These calculated values have been blurred a little, so none is exact

Within approximate HSE06, diffusing Mn interstitials in charge state +3 in InGaZnO4 (ordered crystalline, unpaired electrons: 4) (remark: In r2SCAN a form with the displaced host atom further from the guest, or the host further rearranged, lies up to 0.1 eV below the lowest compact form) is found to have a migration enthalpy (along [0 1 0]) of 0.79 eV. Within approximate HSE06, the In_Ti-V_Ti pair carrying total charge -5 in TiO2 (anatase) (remark: The guest and the vacancy have formal charges of one sign, so they may repel, and be kept together only by the definition) is found to have a migration enthalpy (along [0 1 0]) of 2.63 eV. Within approximate HSE06, interstitial lanthanum diffusion in Sc2O3 (Ia-3) (bixbyite, charge +3) is found to have a kinetic barrier to long-range diffusion (in all three dimensions) of 2.39 eV. Within approximate HSE06, the nearest-neighbour pair of one P atom in place of a host Si atom and La on the Hf sublattice in zircon-type HfSiO4 is found to have a binding energy (positive if they attract) (La_Hf(-1) + P_Si(-1) → La_Hf–P_Si(-2)) of 0.21 eV. A nearest-neighbor pair of a Si vacancy and Cl substituting for C in 4H-SiC (P63mc) was studied in approximate HSE06, where its location of ε(0/-1) above the valence band edge equals 1.77 eV. A nearest-neighbor pair of N in place of one O atom and substitutional Ca on the Zr sublattice in monoclinic ZrO2 was studied in approximate HSE06 (remark: Ca_Zr–N_O(-1) has rearranged away from the named sites; the host may rearrange around Ca_Zr–N_O(-1)), where its -1/-3 ionization level above the VBM equals 2.84 eV. The nearest-neighbour pair of the Be_Ga substitutional defect and Mg at a site normally held by Ga in hexagonal GaN was studied in approximate HSE06 (remark: the host may rearrange around Be_Ga–Mg_Ga(+1)), where its +1/-1 ionization level above the VBM equals 0.75 eV. The Mg_B substitutional defect and the N monovacancy side by side in h-BN (P63/mmc) was studied in approximate HSE06, where its thermodynamic +1/0 level above the valence band equals 0.98 eV. Within approximate HSE06, Ti substituting for Al paired with Li substituting for Al at nearest-neighbour distance in wurtzite AlN is found to have a binding energy (positive if they attract) (Li_Al(-2) + Ti_Al(0) → Li_Al–Ti_Al(-2)) of 0.77 eV. Within approximate HSE06, a complex of a Hf_Ga substitution and an extra, interstitial O atom in monoclinic Ga2O3 is found to have a binding energy (positive if they attract) (Hf_Ga(+1) + O_i(0) → Hf_Ga–O_i(+1)) of 0.42 eV. A complex of Ge substituting for C and S on the C site in C (Fd-3m) was studied in approximate HSE06, where its +1/0 thermodynamic level below the CBM equals 2.37 eV. C occupying one Si site as a nearest neighbour of a vacant Ge site in zinc-blende SiGe (an ordered alloy) was studied in approximate HSE06 (remark: C_Si–v_Ge(0) can rearrange into a lower defect; C_Si(0) can rearrange into a lower defect; v_Ge(0) can rearrange into a lower defect), where its equilibrium binding energy at the valence band's top equals 0.37 eV. Within approximate HSE06, interstitial C and Te on the Si sublattice on neighbouring sites in silicon (remark: the host may rearrange around Te_Si–C_i(+1)) is found to have a binding energy (positive if they attract) (Te_Si(+1) + C_i(0) → Te_Si–C_i(+1)) of 1.07 eV. Within approximate HSE06, substitutional tin on the hafnium sublattice paired with interstitial lithium in monoclinic HfO2 is found to have a binding energy, neutral complex from neutral partners of 1.22 eV. A hydrogen interstitial next to an extra, interstitial hydrogen atom in 2H-WS2 was studied in approximate HSE06, where its binding energy when E_F lies at the conduction band's bottom equals 2.04 eV. Within approximate HSE06, Hf at an Al site next to substitutional Hf on the Al sublattice in alpha-Al2O3 is found to have a transition level above valence band (+1/0) of 6.21 eV. Within approximate HSE06, the nearest-neighbour pair of F at a site normally held by S and Cl at a site normally held by S in 2H-MoS2 (P63/mmc) (remark: Cl_S–F_S(+2) has its parts in two layers) is found to have a +2/+1 thermodynamic level below the CBM of 1.61 eV. Al on Y's site next to a vacancy of O in bixbyite Y2O3 was studied in approximate HSE06, where its energy gain upon Al_Y(-1) + v_O(-1) → Al_Y–v_O(-2) equals 0.33 eV. Migration of interstitial Sb in AlAs (F-43m) (zinc-blende, charge +1) was studied in approximate r2SCAN, where its migration energy (in all three dimensions) equals 0.88 eV. An O vacancy beside S at an O site in α-quartz SiO2 was studied in approximate HSE06 (remark: S_O–v_O(+2) has rearranged away from the named sites; S_O–v_O(+2) may not be converged), where its position of the +2/0 level above the VBM equals 2.71 eV. Within approximate HSE06, N at an O site beside N at an O site in zircon, ZrSiO4 (remark: the host may rearrange around N_O–N_O(+3)) is found to have a ε(+3/+1) referenced to the valence band edge of 1.69 eV.